Crystal, Space group, Method, Remark, Result
IrSi on N-terminated diamond(001), -, ML-r²SCAN with HSE06 band edges, this method failed a lab check, n-type SBH 3.3 eV
Nb3Ir/AlN(0001) stack, -, ML-r2SCAN meta-GGA, -, interfacial energy γ 2.5 J/m2
orthorhombic TiB6C3S6, Pmm2, ML-r2SCAN meta-GGA, -, ω_p 1.5 eV
RbPuO(AsO4), Cm, ML-r2SCAN meta-GGA, -, "isotropic average of the lattice thermal conductivity tensor at room temperature without isotopic disorder (phonon Boltzmann equation, r2SCAN meta-GGA) 1.5 W/m-K"